Machine-learning estimates, not calculations

{"formula": "hafnium zirconate", "sg": "Pc", "case": "B–Sc defect pair (B_Zr–Sc_Hf), long-range-ordered alloy", "xc": "ML-hybrid DFT (HSE06)", "binding energy Eb (B_Zr• + Sc_Hf× -> (B_Zr-Sc_Hf)•, energy released on pairing) [eV]": 1.1}
{"formula": "HfO2", "sg": "Pca21", "case": "Mo on Hf's site next to Sc on Hf's site", "xc": "ML-predicted hybrid DFT (HSE06)", "remark": "shallow levels aren't counted", "transition level ε(+2/+1) measured down from the CBM [eV]": 5.68}
{"formula": "3C-carborundum", "sg": "F4̄3m", "case": "migration of the Bi_C–Va_C pair, charge state +1", "xc": "surrogate hybrid DFT (HSE06)", "migration barrier [eV]": 7.03}
{"formula": "Al2O3", "sg": "R-3c", "case": "Sr migration by the interstitial mechanism, corundum, charge +2", "xc": "estimated DFT (r2SCAN)", "migration barrier [eV]": 3.11}
{"formula": "rock-salt magnesium monoxide", "sg": "Fm3̄m", "case": "migration of the P_O–Va_O pair, charge state +1", "xc": "estimated DFT (r2SCAN)", "migration barrier [eV]": 3.11}
{"formula": "c-elemental silicon", "case": "N–Fe defect pair (N_Si–Feᵢ)", "xc": "surrogate hybrid DFT (HSE06)", "remark": "shallow levels aren't counted", "transition level ε(+1/0) measured from the VBM [eV]": 0.44}
{"formula": "wurtzite GaN", "sg": "P63mc", "case": "interstitial Cl next to interstitial Cl", "xc": "ML-predicted hybrid DFT (HSE06)", "remark": "shallow levels aren't counted", "transition level ε(+1/0) measured from the VBM [eV]": 1.93}
{"formula": "wurtzite zinc monoxide", "sg": "P6₃mc", "case": "Ag–vacancy defect pair (Ag_Zn–Va_Zn)", "xc": "ML-estimated hybrid DFT (HSE06)", "remark": "shallow levels aren't counted", "transition level ε(−2/−3) measured from the VBM [eV]": 2.46}
{"formula": "2H-moly disulfide", "sg": "P6₃/mmc", "case": "Se–Cu defect pair (Se_S–Cuᵢ)", "xc": "ML-estimated hybrid DFT (HSE06)", "binding energy Eb (n-type limit, EF = Ec, energy released on pairing) [eV]": 0.02}
{"formula": "monoclinic gallium sesquioxide", "case": "Cl–Sc defect pair (Cl_O–Sc_Ga)", "xc": "ML-estimated hybrid DFT (HSE06)", "binding energy Eb (Cl_O• + Sc_Ga× -> (Cl_O-Sc_Ga)•, energy released on pairing) [eV]": -0.13}
{"formula": "diamond-cubic germanium", "case": "Zn–O defect pair (Zn_Ge–Oᵢ)", "xc": "estimated hybrid DFT (HSE06)", "binding energy Eb (Zn_Ge′′ + Oᵢ× + 2 h⁺ -> (Zn_Ge-Oᵢ)×, energy released on pairing) [eV]": 0.21}